Machine-learning estimates, not calculations

| Formula | Symmetry | Case | Method | Result |
|---|---|---|---|---|
| 4H-SiC | - | F substituting for C neighboring In substituting for C | surrogate HSE06 | E_bind (positive if bound) for neutral defects 3.35 eV |
| polar orthorhombic HfO₂ | Pca2₁ | Nᵢ diffusion, q = +3 | ML-predicted r2SCAN | migration barrier 0.9 eV |